Crystal & Space group & Functional & Direction-averaged coefficient of linear thermal expansion (CLTE) at 300 K [ppm/°C] \\
\hline
HgAl$_{4}$As$_{4}$S & P1 & ML-r²SCAN+rVV10 & 5 \\
calcium bismuth oxide (CaBi$_{2}$O$_{4}$) & Pnma & ML-r2SCAN & 14 \\